Estimates, from a fitted model

compound | ML-estimated fundamental gap [eV]
P4/nmm YMgSO, 2.3
GeSbTe₃, 0.43
Sc₀.₀₁B₁.₉₉O₃, 5.6
Mn₀.₂₄Zn₀.₇₆SiN₂, 4.0
P212121 GdH5Se2O8, 5.3
Rb₃Ni₂GeS₁₁, 1.6
YZn₀.₉Co₀.₁AsO, 1.5
Sr₁.₈Ca₀.₂YNbO₆, 3.9
Tl₂SeI₆, 1.2
KTi₁.₉₂Rh₀.₀₈F₇, 5.3
Pnma Ca2CuB2O4.2Se1.8, 2.6
BaZnGeSe₃.₉Te₀.₁, 2.3
Bi₅BrS₇, 1.2
MgSe₀.₁S₀.₉, 5.0
NaPdCl5, 1.7
NaBeBO₃, 6.2